Learned estimates of DFT results for real and hypothetical materials (not first-principles results):

ML-r2SCAN+rVV10 run on monolayer phosphorene on CoSi2(111) finished: work of adhesion W_adh for rigid separation = 1.28 J/m2
ML-r2SCAN+rVV10 run on monolayer WS2 on TaC(100) finished: work of adhesion W_adh for rigid separation = 0.65 J/m2
ML-r2SCAN+rVV10 run on TiC(100)–monolayer BiOI interface finished: work of adhesion W_adh for rigid separation = 0.33 J/m2
ML-r2SCAN+rVV10 run on monolayer SnO on TiS2 finished: work of adhesion W_adh for rigid separation = 0.25 J/m2